yttrium palladium antimonide (Y$_3$Pd$_3$Sb$_4$) (C2) was studied in ML-DFT-r2SCAN, where its conduction-band effective mass equals 0.58 m_0.